Calculated results with some random noise added

Crystal  Space group  System  Theory  Remark  Result
fluorite CaF2  -  Y in place of one Ca atom paired with a F vacancy  approximate HSE06  at or just beyond a band edge in HSE06  -1/-2 ionization level above the VBM 9.45 eV
c-BN  -  C replacing a N atom beside C substituting for B  approximate HSE06  at or just beyond a band edge in HSE06  0/-2 level, VBM-referenced 5.85 eV
corundum (Al2O3)  -  Ge on Al's site next to Hf on Al's site  approximate HSE06  -  transition level above valence band (-1/-2) 6.85 eV
HfZrO4  Pc  nearest-neighbour pair of one F atom in place of a host O atom and La occupying one Zr site, an ordered alloy  approximate HSE06  F_O–La_Zr(-2) has rearranged away from the named sites; the host may rearrange around F_O–La_Zr(-2)  energy of the 0/-2 transition above the valence band top 5.45 eV
wurtzite AlN  -  Li on the Al sublattice with a single Li atom replacing Al as its nearest neighbour  approximate HSE06  the host may rearrange around Li_Al–Li_Al(0); Li_Al–Li_Al can rearrange into a lower defect  transition level above valence band (0/-1) 1.48 eV
4H-SiC  P63mc  vacancy of Si next to interstitial F  approximate HSE06  v_Si–F_i can rearrange into a lower defect  -1/-2 level relative to the VBM 2.67 eV
monoclinic HfO2  -  F_i interstitial beside tin replacing a hafnium atom  approximate HSE06  Sn_Hf–F_i can rearrange into a lower defect  thermodynamic 0/-1 level above the valence band 1.52 eV
β-Ga2O3  -  nearest-neighbor pair of N on the O site and substitutional Mg on the Ga sublattice  approximate HSE06  -  transition level above valence band (0/-1) 1.72 eV
diamond cubic Si  -  Pt_Si-Se_Si pair  approximate HSE06  -  ε(+1/0) referenced to the valence band edge 0.49 eV
hexagonal GaN  -  B on the Ga sublattice with a single N interstitial as its nearest neighbour  approximate HSE06  -  thermodynamic +1/0 level above the valence band 1.11 eV
InGaZnO4  P2/m  N at an O site, an ordered alloy  approximate HSE06  N_O(+5) may not be converged; N_O(+4) may not be converged  position of the +5/+4 level above the VBM 0.53 eV